Surrogate-model predictions

formula	method	remark	W_sep [J m⁻²]
Pm-3m AuZn(111) on P63/mmc Hf(0001)	surrogate r²SCAN+rVV10	-	3.71
interface between TiAl(101) and TaN(10−10) (tungsten carbide type)	surrogate r²SCAN+rVV10	this method has passed no lab check, and failed one on pairs that react	3.05
NaTl-type LiGa(111) deposited on orthorhombic AuSn4(001)	surrogate r²SCAN+rVV10	-	1.23
P63/mmc MnAs(10-10) on P-421c Pd4Se(110)	surrogate r²SCAN+rVV10	-	2.54
Fd-3m TiW(110) [bcc (110)] on R-3m Ba2PCl(10-14)	surrogate r²SCAN+rVV10	this method failed a lab check: work of separation	1.66
α-Ta(111) deposited on CrB-type NiB(111)	surrogate r²SCAN+rVV10	-	4.87
tetragonal CuAl2(110) deposited on hexagonal Dy(0001)	surrogate r²SCAN+rVV10	-	2.78
α-Al(111) deposited on rhombohedral RbHoO2(10-11)	surrogate r²SCAN+rVV10	this method failed a lab check: work of separation	0.54
rhombohedral Bi(0001) deposited on monoclinic HfTe3(001)	surrogate r²SCAN+rVV10	-	0.43
C2/m Ni3Sn4(20-1) on P-3m1 La2O3(01-11)	surrogate r²SCAN+rVV10	this method failed a lab check: work of separation	1.37
monoclinic Ni5Ge3(100) deposited on half-Heusler ZrCoBi(110)	surrogate r²SCAN+rVV10	this method failed a lab check: work of separation	2.83
trigonal PtS2(0001) deposited on cubic NaF(100)	surrogate r²SCAN+rVV10	-	0.28
cubic TiIr3(100) deposited on cubic CsPbF3(100)	surrogate r²SCAN+rVV10	this method failed a lab check: work of separation	1.27
hexagonal NbN(10-11) deposited on orthorhombic VB(010)	surrogate r²SCAN+rVV10	-	4.33
Fd-3m HfW2(100) on P-1 HfZrO4(001) [baddeleyite (001)]	surrogate r²SCAN+rVV10	this method failed a lab check: work of separation	3
antifluorite Ir2P(100) deposited on cubic YPo(100)	surrogate r²SCAN+rVV10	-	3.06